Learned estimates of DFT results.

With ML-r2SCAN, we obtain for hexagonal CaYb7B16N16 in P6/mmm a minimum reflectance of the dip of 12.2 %.